ML-r²SCAN predicts that a neutral Al vacancy in YNi5Al2 [I4/mmm] (Al-rich) has a defect formation enthalpy ΔHf of 2.62 eV.
ML-r²SCAN predicts that Ni3Mg on amorphous ZrO2 (remark: a learned potential made the glass) has an unrelaxed work of adhesion of 2.35 J/m2.
ML-r²SCAN+U predicts that SnGeO4·H2O [C2/c, no. 15] (T = 300 K) has a κ_lat without phonon-isotope scattering of 7.3 W/mK.
ML-r²SCAN+rVV10 predicts that germanium-arsenic-antimony-tellurium glass (10 at.% Ge, 26 at.% As, 19 at.% Sb and 45 at.% Te) (remark: a learned potential made the glass) has a modulus of elasticity of 22.7 GPa.